ML-DFT (r2SCAN) gives AgPtTi (No. 194) a C_abs/V of a small sphere in water (400–700 nm) of 15.4 μm²/μm³. ML-DFT (r2SCAN) gives CaScLi2 (P4/mmm) a C_abs/V of a small sphere in water (400–700 nm) of 48.8 μm²/μm³. ML-DFT (r2SCAN) gives Y14Zn7Ni9TePd6 (Immm) a C_abs/V of a small sphere in water (400–700 nm) of 18.9 μm²/μm³. ML-DFT (r2SCAN) predicts that La4MgScZn2 (No. 166) has a C_abs/V of a small sphere in water (400–700 nm) of 17.9 μm²/μm³. ML-DFT (r2SCAN) predicts that Ga3NiSb4Sr2 (No. 5) has a C_abs/V of a small sphere in water (400–700 nm) of 12.5 μm²/μm³. ML-DFT (r2SCAN) gives Ba2Pd2Pt (No. 127) a C_abs/V of a small sphere in water (400–700 nm) of 14.6 μm²/μm³. ML-DFT (r2SCAN) predicts that CrIr2NiSc2Zn2 (No. 115) has a C_abs/V of a small sphere in water (400–700 nm) of 15.7 μm²/μm³. ML-DFT (r2SCAN) gives As3Hf4Si (No. 97) a C_abs/V of a small sphere in water (400–700 nm) of 13.7 μm²/μm³.